Within an ML model of a dielectric-dependent hybrid with spin–orbit coupling, the Ba0.5Sr0.5ZrO3/SrSnO3 interface, pseudomorphic on KTa0.75Nb0.25O3(001) (remark: this method failed a lab check) is found to have a valence band offset (Ba0.5Sr0.5ZrO3 relative to SrSnO3) of 0.3 eV.

Within ML-r2SCAN+rVV10 with HSE06 band edges, the Si2N2O (110)/Pt (111) interface is found to have an Ec − EF at the interface of 4.7 eV.